Machine-learning estimates, not calculations

Calculations on a nearest-neighbor pair of strontium replacing a boron atom and indium on the boron site in cubic BN with surrogate HSE06 yield a reaction energy gain for In_B(0) + Sr_B(0) → In_B–Sr_B(0) of 0.5 eV. With ML-HSE06, we obtain for a single Be atom replacing Si directly beside Ga substituting for Si in α-quartz SiO2 [P3221] a binding energy for all-neutral constituents of 1.52 eV.